Output of a DFT surrogate for materials that may not exist (not first-principles results):

When VBeCsS₃ (Pnma, No. 62) is calculated with ML-r2SCAN meta-GGA, the highest longitudinal phonon frequency at gamma is 631 cm-1.
When MgC₆O₁₃ (R3̄, No. 148) is calculated with ML-r2SCAN meta-GGA, the highest longitudinal phonon frequency at gamma is 1827 cm-1.
We ran ML-r2SCAN meta-GGA on Hf₂Cu₂Ge₃IrS₉ (P1̄, No. 2) and found that its highest longitudinal phonon frequency at gamma is 382 cm-1.
We ran ML-r2SCAN meta-GGA on BaMg2ZnF8 (P21) and found that its highest longitudinal phonon frequency at gamma is 585 cm-1.
We ran ML-r²SCAN+rVV10 on Zn₂Al₄MgTe₃Se₆ (C2/m, No. 12) and found that its highest longitudinal phonon frequency at gamma is 421 cm-1.
We ran ML-r²SCAN+rVV10 on NbClF₈ (Pcca, No. 54) and found that its highest longitudinal phonon frequency at gamma is 819 cm-1.
We ran ML-r2SCAN meta-GGA on ZrRaF₆ (P2₁/c, No. 14) and found that its highest longitudinal phonon frequency at gamma is 596 cm-1.
We ran ML-r²SCAN+U+rVV10 on VInAsF₆ (P3, No. 143) and found that its highest longitudinal phonon frequency at gamma is 574 cm-1.